According to ML-HSE06 with spin–orbit coupling, GaSb/Al0.25Ga0.75As0.25Sb0.75 on GaAs(110) (remark: this method failed a lab check) has a VBM of GaSb relative to Al0.25Ga0.75As0.25Sb0.75 of 0.34 eV.

At the ML-HSE06 with spin–orbit coupling level, the ZnTe/ZnSe1−xTex (x = 0.6875) interface, pseudomorphic on In0.875Al0.125As(001) (remark: this method failed a lab check) shows a VBM of ZnTe relative to ZnSe0.3125Te0.6875 of 0.16 eV.

At the ML-HSE06 with spin–orbit coupling level, the InxGa1−xAs (x = 0.875)/In0.625Al0.375As0.75Sb0.25 interface, pseudomorphic on AlSb(001) (remark: this method failed a lab check) shows a VBM of In0.875Ga0.125As relative to In0.625Al0.375As0.75Sb0.25 of -0.03 eV.

At the ML-HSE06 with spin–orbit coupling level, the GaAs/In0.4375Ga0.5625As0.4375P0.5625 interface, pseudomorphic on Al0.25Ga0.75As(110) (remark: this method failed a lab check) shows a VBM of GaAs relative to In0.4375Ga0.5625As0.4375P0.5625 of 0.15 eV.